Estimates, from a fitted model

Columns: ML-estimated ΔH_f [eV/atom]; ML-estimated average volume per atom [Å^3]
TeAsI = -0.11 32
Sr2STe = -2.21 32
BaRuI5 = -0.90 39
Ce3Ga11 (space group Immm) = -0.54 20
SiH4 = 0.03 13.8
Rb12Na3La3Pb2Cl28 = -2.17 32
Rb2NaNdCl6 = -2.43 31
FeIO = -1.05 21
ReNi = -0.04 12.7
Na2MgH4 = -0.29 12.4
Rb2WI6 = -0.85 40
Pt0.97S1.8O0.2 = -0.35 18.4
RbH2ClO = -1.49 18.1
HoRh5 = -0.29 16.3
TiCuAgF7 = -2.56 13.1
TeC = 0.67 23